Estimates for ideal, clean interfaces

Q: What does ML-r2SCAN+rVV10 give for Sc5Ge3(10-10)/ThNi2(10-10)?
A: The work of separation W_sep is 3.7 J m-2.